Approximate values from a learned model for known or invented materials (not simulated directly).

* NbGa₃(001) deposited on MgCeN₂(01-12) [R-3m]: ML-r2SCAN+rVV10 (remark: this method failed a lab check) work of separation (WoS) 1.86 J/m^2
* Sr₃Ni₄Ga₄ in No. 217: ML-r2SCAN meta-GGA incompressibility 77 GPa
* AlGaAs₂(001) [zincblende (100)] deposited on K₂Te(110): ML-r2SCAN+rVV10 (remark: this method failed a lab check) work of separation (WoS) 0.52 J/m^2
* Mg₂ZnSb₆ in No. 98: ML-r2SCAN+rVV10 estimated bandgap energy 0.48 eV
* interface between largely disordered Be₃Ni and a-HfO₂: ML-r2SCAN meta-GGA (remark: a learned potential made the glass; this method failed a lab check) eWF 3.71 eV
* Ca₄C₃S (-111) surface in No. 1: ML-r2SCAN meta-GGA energy of hydrogen adsorption with the regularized-restored SCAN (r²SCAN) functional -0.73 eV
* PbSnO3/Ba0.5Ca0.5HfO3 on Sr0.5Pb0.5TiO3(001): an ML model of a dielectric-dependent hybrid with spin–orbit coupling (remark: this method failed a lab check) hole barrier from PbSnO₃ into Ba₀.₅Ca₀.₅HfO₃ 0.88 eV
* ThZrAl₂C₂N₂ (01-12) surface in No. 166: ML-r2SCAN meta-GGA IP 3.56 eV
* HfCoRhIn in F-43m, (110) surface: ML-r2SCAN meta-GGA work function 4.34 eV
* SiSeS in No. 65, Si-site Al: ML-HSE06 hybrid DFT (remark: further charges may be stable) acceptor ionization energy (-1/0) 0.71 eV
* Na3CuGe4 in P-4m2, Mo on Cu's site: an ML model of the study of a defect (r2SCAN, against HSE06's band edges) (remark: further charges may be stable) mid-gap defect formation energy in the most favourable chemical-potential limit 2.66 eV
* amorphous Ge₀.₄₇As₀.₂₄Se₀.₁₉Te₀.₁: ML-r2SCAN+rVV10 (remark: a learned potential made the glass) Young's modulus of elasticity 38.5 GPa